Estimates, from a fitted model

Columns: ML-estimated longitudinal sound velocity [km/s]; ML-estimated thermal conductivity [W/(m K)]; ML-estimated volume modulus [GPa]; ML-estimated atomic volume [Å³]
Si₀.₉₅Ga₀.₀₅C₁.₀₁₇B₀.₀₁₅ | 11.5, 94, 203, 10.58
HgN | 2.81, 4.97, 48.1, 18.12
ZrN₅P₃ | 8.0, 10.6, 121, 12.09
AlPt2Se6 (Immm) | 3.35, 4.61, 48.2, 21.5
MoC | 8.7, 130, 351, 10.25
SrH₄SO₆ | 4.67, 1.04, 40.8, 10.72
AsGe₂ | 4.19, 12.0, 47.9, 21.8
KCaSb | 3.76, 2.26, 24.8, 36.6
GaSc₃Ho₂SrO₁₀ | 6.7, 2.03, 170, 12.24
NiLaN (No. 194) | 5.1, 6.1, 121, 16.12
MnSb₂Tb₆ | 3.74, 1.58, 60, 27.4
Bi₂Zr | 3.54, 12.0, 80, 26.2
AlMo₂ | 6.7, 24.8, 208, 15.17
Fe₅Si₀.₇P₀.₃B₂ | 7.0, 11.2, 197, 9.85
SeI₄ | 1.92, 0.62, 9.8, 40.2
CrTeOsS | 4.11, 4.80, 93, 18.31
Al₁₁KO₁₇ | 9.1, 7.0, 163, 10.61
NiTb₂Ge₂ | 4.71, 10.4, 97, 19.80
FeB₃Ru₆ | 6.4, 11.1, 306, 11.17